Rough figures, taken from calculations and perturbed at random

## α-quartz SiO2 (P3221), B on Si's site next to C on Si's site
approximate hybrid DFT (HSE06) results
(0/-) defect level above the top of the valence band: 2.7 eV

## monoclinic HfO2, Si_Hf–S_O pair
approximate hybrid DFT (HSE06) results
remark: the host may rearrange around S_O–Si_Hf(+8); S_O–Si_Hf(+8) may not be converged; S_O–Si_Hf(+4) has rearranged away from the named sites; a level of S_O–Si_Hf may be missing
(8+/4+) defect level above the top of the valence band: 1.16 eV

## ordered Hf0.5Zr0.5O2 (Pc), Y_Hf–C_O pair, chemically ordered alloy
approximate hybrid DFT (HSE06) results
remark: the host may rearrange around C_O–Y_Hf(+3)
(3+/+) defect level above the top of the valence band: 2.83 eV